Estimates for ideal, clean interfaces

| compound | theory | remark | ideal work of separation [J/m²] |
|---|---|---|---|
| cubic Sr3SnO (110)/tetragonal PdS (101) interface | ML-r2SCAN+rVV10 | this method failed a lab check: work of separation | 2.08 |
| cubic TiC (100)/B2 TbMg (100) interface | ML-r2SCAN+rVV10 | - | 2.39 |
| I4/mcm Ta5Si3(110) on Pm-3m Sr3SnO(110) | ML-r2SCAN+rVV10 | - | 1.79 |
| Al (001) on a W-terminated tungsten carbide-type WC (0001) substrate | ML-r2SCAN+rVV10 | this method has passed no lab check, and failed one on pairs that react | 4.21 |
| hexagonal ScTe (10-11)/fcc Al (100) interface | ML-r2SCAN+rVV10 | - | 1.68 |
| cubic TaIr3 (111)/trigonal Ta2C (0001) interface | ML-r2SCAN+rVV10 | - | 6.13 |
| hexagonal YGa2 (10-11)/tetragonal TlInSe2 (110) interface | ML-r2SCAN+rVV10 | this method failed a lab check: work of separation | 1.25 |
| Sb(0001) on TiSi2(010) (C49 structure) | ML-r2SCAN+rVV10 | this method has passed no lab check, and failed one on pairs that react | 0.96 |